Predictions of a model fitted to DFT (not simulated directly)

According to ML-r2SCAN with HSE06 band edges, ZrIr2 on InAs(001) (remark: this method failed a lab check) has a φ<sub>Bn</sub> of -0.4 eV.

According to ML-r2SCAN with HSE06 band edges, Gd on GaN(000-1) (remark: this method failed a lab check; 4f levels left out) has a φ<sub>Bn</sub> of 0.4 eV.

According to ML-r2SCAN+rVV10, the monolayer WSe<sub>2</sub>/TiN(100) interface has an ideal work of separation (unrelaxed) of 0.6 J/m².

At the ML model of a learned potential level, non-crystalline Si<sub>23</sub>Sb<sub>6</sub>Se<sub>71</sub> shows a mass density of 3.5 g/cm^3.